Estimates from a network trained on simulations (not first-principles results)

Calculations on SrPa2O6 (P-31m) with ML-r2SCAN shifted to the HSE06 gap yield a photon energy hν at the 1 per micron onset of direct absorption of 5.48 eV.